Properties predicted by machine learning.

ML-r2SCAN meta-GGA predicts that tetragonal Ca2MoH4 (I4/mmm) has a binding energy of the electron polaron of 77 meV.
ML-r2SCAN meta-GGA gives orthorhombic Y2HfO5 (Pnma) a binding energy of the electron polaron of 162 meV.
ML-r2SCAN meta-GGA predicts that monoclinic ZnGa2SnN4 (P21/m) has a binding energy of the electron polaron of 27 meV.
ML-r2SCAN+rVV10 and r2SCAN gives tetragonal MgGaInS4 (I-4) a binding energy of the electron polaron of 32 meV.
ML-r2SCAN meta-GGA gives tetragonal Hg2TiO4 (I4/mmm) a binding energy of the electron polaron of 71 meV.
ML-r2SCAN meta-GGA gives orthorhombic B5P3Se2S (Pmm2) a binding energy of the electron polaron of 6 meV.
ML-r2SCAN meta-GGA predicts that orthorhombic CsGeON (Pca21) has a binding energy of the electron polaron of 79 meV.
ML-r2SCAN meta-GGA predicts that monoclinic Be2Ge2NP3 (C2) has a binding energy of the electron polaron of 14 meV.